Machine-learning estimates, not calculations

Formula & Space group & Case & Functional & Remark & Result \\
\hline
monoclinic HfO2 & - & lanthanum-oxygen pair (La(Hf)–O(i)) & estimated HSE06 & - & binding energy of the complex (positive = bound) for La(Hf)⁰ + O(i)²⁺ -> (La(Hf)–O(i))²⁺ 0.96 eV \\
cubic Y2O3 & - & pair made of a hydrogen interstitial defect and a vanadium interstitial defect & estimated HSE06 & - & binding energy of the complex (positive = bound) for H(i)⁻ + vanadium(i)⁰ -> (H(i)–vanadium(i))⁻ 0.25 eV \\
C-type Sc2O3 & - & carbon-carbon pair (C(O)–C(i)) & ML-predicted HSE06 & - & binding energy of the complex (positive = bound) for C(O)⁴⁺ + C(i)²⁺ -> (C(O)–C(i))⁶⁺ 0.61 eV \\
theta-Al2O3 & C2/m, #12 & pair made of germanium replacing aluminum and a vanadium interstitial defect & estimated HSE06 & - & binding energy of the complex (positive = bound) for neutral defects 1.95 eV \\
alpha-quartz SiO2 & P3_221, #154 & gallium-hydrogen pair (Ga(Si)–H(i)) & ML-estimated HSE06 & - & binding energy of the complex (positive = bound) for EF at the CBM -0.81 eV \\
GaN (gallium nitride) & - & titanium-hydrogen pair (Ti(Ga)–H(i)) & ML-predicted HSE06 & - & binding energy of the complex (positive = bound) for Ti(Ga)⁺ + H(i)⁺ -> (Ti(Ga)–H(i))²⁺ -0.26 eV \\
ZnS & F-43m & N migration by the vacancy mechanism, zinc-blende, on S's site, paired with a vacancy of S, charge -1 & ML-predicted HSE06 & - & migration barrier 2.83 eV \\
SiC & F-43m & P migration by the interstitial mechanism, 3C, charge -1 & ML-HSE06 & - & migration barrier 1.67 eV \\
ZnO & - & interstitial iron atom neighboring potassium at the zinc position & ML-estimated HSE06 & - & binding energy of the complex (positive = bound) for EF at the VBM 1.56 eV \\
GaP (gallium phosphide) & - & indium-vacancy pair (InGa–VP) & ML-estimated HSE06 & shallow levels aren't counted & charge-state transition level (-/2-) referenced to the VBM 2.01 eV \\
MgO (magnesium oxide) & - & magnesium-vacancy-assisted migration of magnesium-site iron, triply negative & surrogate HSE06 & - & migration barrier 1.83 eV \\
AlN (aluminum nitride) & - & pair made of gallium replacing aluminum and a vanadium interstitial defect & ML-predicted HSE06 & shallow levels aren't counted & charge-state transition level (+/0) referenced to the VBM 4.16 eV \\